Surrogate-model predictions

Formula & Theory & Remark & Interfacial work of separation [J/m2] \\
\hline
Fm-3m ScSb(100) on P63mc KSnAs(10-10) & surrogate r2SCAN+rVV10 & this method failed a lab check: work of separation & 0.7 \\
W (110) on top of OsB2 (210) (ruthenium diboride structure) & surrogate r2SCAN+rVV10 & this method has passed no lab check, and failed one on pairs that react & 4.7 \\
cubic Ca (110)/hexagonal LiO (11-20) stack & surrogate r2SCAN+rVV10 & this method failed a lab check: work of separation & 3.8 \\
cubic Mg2Si (111)/orthorhombic PdS2 (001) stack & surrogate r2SCAN+rVV10 & - & 0.7 \\
Fm-3m DyH2(111) on P63mc GaN(10-10) & surrogate r2SCAN+rVV10 & this method failed a lab check: work of separation & 2 \\
monoclinic Ni3Sn4 (20-1)/tetragonal AgAlSe2 (110) stack & surrogate r2SCAN+rVV10 & this method failed a lab check: work of separation & 0.9 \\
cubic ScPt (110)/cubic YNi2 (110) stack & surrogate r2SCAN+rVV10 & - & 3 \\
hexagonal Mg (10-11)/orthorhombic Mo2C (101) stack & surrogate r2SCAN+rVV10 & - & 2.9 \\
P6/mmm LaCu2(10-10) on Cmcm Hf3AlN(001) & surrogate r2SCAN+rVV10 & - & 3.3 \\
cubic LaMg (100)/tetragonal Cr5B3 (112) stack & surrogate r2SCAN+rVV10 & - & 3.1 \\
cubic ZrRh3 (100)/cubic Cu3VS4 (100) stack & surrogate r2SCAN+rVV10 & this method failed a lab check: work of separation & 2.1 \\
tetragonal TiAl (001)/hexagonal YbSi2 (11-20) stack & surrogate r2SCAN+rVV10 & - & 3.2 \\
tetragonal Sn (110)/cubic HfMo2 (110) stack & surrogate r2SCAN+rVV10 & - & 3.3 \\
cubic VRh3 (100)/tetragonal ZrO2 (001) stack & surrogate r2SCAN+rVV10 & this method failed a lab check: work of separation & 2.7 \\
Sr (001) on top of Pb-terminated PbTiO3 (100) (tetragonal perovskite structure) & surrogate r2SCAN+rVV10 & this method failed a lab check: a work of adhesion's change between two substrates & 1 \\
hexagonal Ta3AlC2 (0001)/tetragonal NbRu (110) stack & surrogate r2SCAN+rVV10 & - & 5.6 \\